ML-r²SCAN predicts that Bi in Pd at 600 K has an intergranular segregation free energy of -0.41 eV.